# Estimates from a network trained on simulations (not calculations)

Formula  Symmetry  Method  Remark  Result
I41/a CaWO4(001) on Pm-3m KMgF3(100)  -  ML-r2SCAN+rVV10 with HSE06 band edges  -  valence offset (film less substrate) 0.95 eV
In3Mg2Rh  Pmma  ML-GGA-PBEsol  -  phonon-limited resistivity at 300 K 19.5 μΩ cm
GaP/In0.25Ga0.75As0.5P0.5 on GaAs(001)  -  ML-HSE06 + spin-orbit coupling  this method failed a lab check  electron barrier from the first layer into the second 0.04 eV
Al2N24Zr19  Fmm2  ML-r2SCAN+rVV10  -  plasma frequency 3.00 eV
B4RuV3  Immm  ML-r²SCAN  -  shear modulus 209 GPa
Au3MgZn  P2_1/m  ML-r²SCAN  -  estimated band gap 0.00 eV
orthorhombic Ni2Si (100) deposited on hexagonal AlN (11-20)  -  ML-r2SCAN+rVV10 with HSE06 band edges  this method failed a lab check  electron barrier 3.00 eV
Ag7Al6Pd6Ti2Zn6  P3m1  ML-r²SCAN  -  plasma frequency 3.89 eV
Mg5MoNi2  Pbam  ML-r²SCAN  -  plasma frequency 3.12 eV
AlAs3BaLa(131) surface  C2/m  ML-r2SCAN+rVV10  -  surface energy 0.67 J/m2
amorphous Si72Ta28 oxide  -  an ML model of a learned potential  -  density 3.54 g/cm³
F4ScV  Cc  ML-r²SCAN  -  estimated band gap 0.92 eV